These calculated values have been blurred a little, so none is exact

[approximate DFT-HSE06] c-In2O3, V_In–Si_In pair: binding energy of the complex (neutral defects, energy cost of separating the pair) = 1.94 eV